| Compound | Space group | Method | Valence spin splitting coefficient α [eV Å] |
|---|---|---|---|
| MgAg2O4 | I41/a, no. 88 | ML-r2SCAN with spin–orbit coupling | 0.0000 |
| YAsOS2 | P4/nmm, no. 129 | ML-r2SCAN with spin–orbit coupling | 0.0000 |
| AsMg2InSe4 | Cm, no. 8 | ML-r2SCAN with spin–orbit coupling | 0.2215 |
| CrZnO4 | C2/m, no. 12 | ML-r2SCAN with spin–orbit coupling | 0.0000 |